All results below come from a machine-learned surrogate that estimates what the named method would give; none is a calculation or measurement. Some random noise has been added.

Here the segregation energy (final minus initial energy as the dopant leaves the semiconductor interior for the best interface site) for Al at a site normally held by Si at the GdSi (FeB type)/Si(110) interface (remark: an idealized interface) is given by ML-predicted r2SCAN as about -0.55 eV.
Method: ML-predicted r2SCAN; property: segregation energy (dopant energy at the best interface site minus that inside the semiconductor); structure: the Hf5Ge3 (Mn5Si3 type)/Si(001) interface with an extra Cu atom between lattice sites (remark: an idealized interface); value: -1.58 eV.
Next is interstitial Mo at the plane of contact between IrO2 (rutile type) and Si(111) (remark: an idealized interface), where ML-predicted r2SCAN puts the dopant segregation energy (best interface site relative to the semiconductor interior, negative if the interface is preferred) at -2.4 eV.
Our ML-predicted r2SCAN estimate of the best-site segregation energy for Ni at an interstitial site located at the Si(110)/NiGe boundary (remark: an idealized interface) is -1.5 eV.
Property: segregation energy (final minus initial energy as the dopant leaves the semiconductor interior for the best interface site); system: substitutional Sb sitting between the TiNi2Ga film and the Si(111) surface (remark: an idealized interface); ML-predicted r2SCAN value: about 0.13 eV.
The ML-predicted r2SCAN value of the segregation energy (minimum dopant energy over interface sites minus its energy within the semiconductor) for one N atom in an interstitial position at the interface between TaS2 and Si(001) (remark: an idealized interface) is -0.50 eV.
For Si at a site normally held by Ge at the buried interface of Zr3Si2-covered Ge(111) (remark: an idealized interface), the ML-predicted r2SCAN interface segregation energy (referenced to the dopant inside the semiconductor, negative if the best interface site attracts it) is about -0.17 eV.
For Sn on the Si sublattice at the NiGe/SiGe(001) interface (remark: an idealized interface), the segregation energy (negative when the best interface site is more stable than a site inside the semiconductor) at the ML-predicted r2SCAN level of theory is -0.46 eV.
For the best-site segregation energy for Re on Si(111) with Cr at an interstitial site at the interface (remark: an idealized interface), the ML-predicted r2SCAN value is about -2.0 eV.
